At the ML-HSE06 level, CuCo2(P2O7)2 [#14] shows an electronic permittivity of 3.1.
At the ML-r2SCAN+rVV10 with HSE06 band edges level, Ga vacancy in Ba3Ga3As5 [R-3c] (in the growth that favours it most) (remark: further charges may be stable) shows a formation energy with Fermi level in mid gap of 1.1 eV.
At the ML-r2SCAN+rVV10 level, Lu3SI7 [I41/acd] shows a mean electron mass of 1.0 m_e.
According to ML-r2SCAN, Be2GeO4 [R-3] has a static permittivity of 7.
According to ML-r2SCAN+rVV10, Sr6P3Br [#14] has a predicted band gap of 0.0 eV.
According to an ML model of a learned potential, Mg0.67Al0.2Ge0.13O1.23 glass has a density of 3.1 g/cm³.
According to ML-r2SCAN+rVV10 with HSE06 band edges, a film of Zr3Al3C5(0001) (P6_3/mmc) on AgInSe2(103) (I-42d) (remark: this method failed a lab check) has an electron barrier of 0.0 eV.
According to ML-HSE06, the (121) surface of CoTcO(PO4) [Pnma] (from the bulk band edges) has an ionization energy of 7.1 eV.
At the ML-r2SCAN+rVV10 with HSE06 band edges level, a film of Cu(110) (Fm-3m) on RuSb2(110) (Pnnm) (remark: this method failed a lab check) shows an electron barrier of -0.1 eV.
According to ML-HSE06, a F-for-S substitution (F_{S}) in TiS2 [#166] (remark: further charges may be stable) has a transition level above valence band (+1/0) of 0.6 eV.
According to ML-r2SCANh, RbNa2Cu3P2 [#166] has a static permittivity of 13.
At the ML-r2SCAN level, Sc3Si5 on CdZnTe2(001) shows an interface energy of 0.2 J/m².